# Predictions of a model fitted to DFT for possibly hypothetical materials (not simulated directly)

Be3 Hg1 O4 in #33 by ML-r²SCAN+rVV10 -> energy of formation -2.28 eV/atom
HfO2 with a crystalline RuTl metal gate, with 4.5 interfacial O atoms per nm² by ML-r2SCAN meta-GGA (remark: a learned potential made the glass) -> unrelaxed work of separation 1.83 J/m²